Estimates, from a fitted model

For each compound: ML-estimated ionization energy [eV]; ML-estimated fundamental band gap [eV]; ML-estimated coefficient of linear thermal expansion [10⁻⁶/K]
SrCeCd5As2P3 is 4.5 0.80 13.7
Ba0.5Ca0.5RuO3 is 4.9 0.28 11.3
GeIBr2 is 7.0 3.14 32.9
CdCl is 7.2 3.54 39.7
Cs6Na2MgZr3Cl22 is 7.3 4.80 32.0
CoP4Se8 (P6_3/mmc) is 5.5 1.57 14.4
BrCIO is 6.9 3.03 32.0
PdCuSF is 5.6 1.27 11.9
CH6I3NSi is 5.7 2.77 28.2
SnH6CNO3 is 6.5 3.85 23.4
Ta3.4Nb0.6O5 is 4.7 0.29 6.0
NbAg7Se6 (Pc) is 5.7 1.07 17.4
MnCl is 5.9 3.01 25.9
MnRuS3 is 5.5 0.99 9.8
BaCaSeF is 3.9 2.83 20.5
PbCl0.16I1.84 is 6.6 2.50 30.2
Pr6Sn2Te9S4 is 5.6 0.69 13.9
Ge2S3 is 6.2 2.44 16.9
Sr2NiN2 is 3.2 1.13 17.1
RhBiSe3 (C2/m) is 5.4 0.51 12.0
Dy2CsLi2P3 is 2.5 1.32 16.2
Cu1.7Li0.3SnS3 is 5.5 1.08 11.3
CaRuO6 is 7.7 1.54 18.7
AgH (Fm-3m) is 5.4 2.00 25.5